- FrLi2NbSe4 (I-42m): ML-r²SCAN+rVV10 electron effective mass m* 1.2 m_e